Properties predicted by machine learning for materials that may not exist.

Calculations on amorphous Si$_{0.73}$Ti$_{0.13}$Al$_{0.13}$Ta$_{0.01}$O$_{1.94}$ with ML-HSE06 hybrid DFT (remark: a learned potential made the glass) yield a predicted gap with tail states of 4.7 eV.